Estimates, from a fitted model

Columns: ML-estimated band gap E_g [electron-volts]; ML-estimated average volume per atom [Å^3]
MgVGa₃Hg₂O₁₀: 3.06, 12.6
PbSbO₂Cl₀.₀₈Br₀.₉₂: 2.66, 20
Ag0.2Li0.8CN [R3m]: 4.39, 14.7
EuCuSi₄O₁₀: 3.19, 13.3
La2Ga0.3135In0.0165SbS5: 1.87, 24
Mg₂.₃₂Cd₀.₆₈P₂: 1.81, 21
Cs₂AgBi₀.₆₃Sb₀.₃₇Br₆: 2.15, 36
Au₄Se₅Cl₂: 1.52, 25